# Output of a DFT surrogate for possibly hypothetical materials

We ran ML-r2SCAN+rVV10 with HSE06 band edges on a P6_3/mmc Pt2B(0001)/Fm-3m LiBr(100) Schottky contact (remark: this method failed a lab check) and found that its electron barrier is 3.24 eV.
When Y on Ca's site in CaCN2 [R-3m] (in the growth that favours it most) is calculated with ML-r2SCAN with HSE06 band edges (remark: further charges may be stable), the formation energy with Fermi level in mid gap is 0.19 eV.
We ran ML-HSE on the (001) surface of MgZn4Se5 [I-4m2] (from the bulk band edges) and found that its ionization potential is 6.15 eV.
We ran ML-r²SCAN on InAlSiO5 [P42] and found that its hole mass is 5.2 m_e.
We ran ML-r2SCAN+rVV10 on monolayer Bi2Te3 on TiSe2 and found that its unrelaxed work of separation is 0.25 J/m².
When monoclinic Ba2Zr3S8 [C2/m] is calculated with ML-r²SCAN, the predicted band gap is 1.85 eV.
We ran ML-PBE0 on tetragonal Rb2K2OBr2 [I4/mmm] and found that its formation energy is -1.51 eV/atom.
When amorphous 79.4Al2O3-7.5Sc2O3-13.1SiO2 (mol%) is calculated with ML-r²SCAN (remark: a learned potential made the glass), the predicted gap with tail states is 4.23 eV.
We ran ML-r²SCAN on nickel containing dissolved zinc at 650 kelvin and found that its free energy of segregation to grain boundaries is -0.17 eV.
When the (110) surface of Cs2C2O4 [P21/c] is calculated with ML-r2SCAN+rVV10, the surface energy is 0.32 J/m2.
When amorphous Ge24Sb39S37 is calculated with ML-r²SCAN (remark: a learned potential made the glass), the static dielectric constant is 24.4.
We ran ML-r2SCAN with HSE06 band edges on a substitutional Nd impurity at the Zn site (Nd_{Zn}) in monoclinic Zn2WO4 [C2/c] (remark: further charges may be stable; 4f levels left out) and found that its transition level above valence band (+1/0) is 1.10 eV.
We ran ML-r²SCAN on cubic MgPd3 [Pm-3m] (remark: without LO-TO splitting) and found that its highest zone-center phonon is 242 cm-1.
When the beryllium–thallium anti-site defect pair in cubic SmNiBeTl [F-43m] (charge: 0) is calculated with ML-r²SCAN, the energy to exchange two nearby atoms is 0.76 eV.
We ran ML-r²SCAN on Cu21Mn3Si3O12(TaO4)5 [P1] and found that its shear modulus is 26.8 GPa.
We ran ML-r2SCAN with HSE06 band edges on TiB deposited on ZnS(001) (remark: this method failed a lab check) and found that its electron barrier is 1.05 eV.
We ran an ML model of a learned potential on amorphous Si0.88Ti0.12O1.405N0.396 and found that its density is 2.53 g/cm³.
When NiCu3O8 [C2/m] is calculated with ML-r2SCAN+U, the formation energy is -0.44 eV/atom.
We ran ML-r²SCAN on InAsSe4 [I-4] and found that its electron effective mass is 0.63 m_e.
We ran ML-r2SCAN+rVV10 on amorphous 37In2O3-37SiO2-26ZnO (mol%) (remark: a learned potential made the glass) and found that its density is 5.44 g/cm³.
We ran ML-r²SCAN on Al3Si4Ni2Pt9 [P-4m2] and found that its predicted band gap is 0.00 eV.
When a (1 1 0) slab of orthorhombic Cs3LuAs2 [Ibam] is calculated with ML-r2SCAN+rVV10, the ionization potential is 1.72 eV.
When amorphous 74.6ZnO-21.8ZrO2-3.6Ga2O3 (mol%) is calculated with ML-r2SCAN+rVV10 (remark: a learned potential made the glass), the formation energy is -2.15 eV/atom.
When orthorhombic NaPb2S3 [Immm] is calculated with ML-r²SCAN, the shear modulus is 23.7 GPa.
We ran ML-r2SCAN with HSE06 band edges on a substitutional Zn impurity at the Li site (Zn_{Li}) in orthorhombic lithium triniobate [Cmcm] (in the growth that favours it most) (remark: further charges may be stable) and found that its formation energy with Fermi level in mid gap is -1.05 eV.
When the silicon–plutonium anti-site defect pair in tetragonal plutonium disilicide [P4/mmm] (charge: 0) is calculated with ML-r²SCAN, the energy to exchange two nearby atoms is 3.73 eV.
When amorphous 65SiO2-26ZrO2-9GeO2 (mol%) is calculated with ML-r2SCAN+rVV10 (remark: a learned potential made the glass), the formation energy is -3.01 eV/atom.
When AlCu on amorphous HfO2 is calculated with ML-r²SCAN (remark: a learned potential made the glass), the unrelaxed work of separation is 1.90 J/m².
When tetragonal CuHgPb3O6 [P4_2/mbc] is calculated with ML-HSE, the electronic permittivity is 5.08.
We ran ML-r²SCAN on Sr3TaInSn7O21 [C2] and found that its electronic permittivity is 3.57.
We ran ML-r2SCAN+rVV10 on K2RbAg3Sb2 [R-3m] and found that its predicted band gap is 1.35 eV.
We ran an ML model of the study of adsorption in HSE06+D4 (starting from r2SCAN's structures) on a (0 3 1) slab of orthorhombic Hf2AlSi3 [Amm2] and found that its adsorption energy of H by HSE06+D4 is -0.87 eV.